Machine-learning estimates for possibly hypothetical materials

According to ML-r2SCAN, LuBiCl6 (space group Amm2) has an ion-clamped dielectric constant (r²SCAN) of 3.89.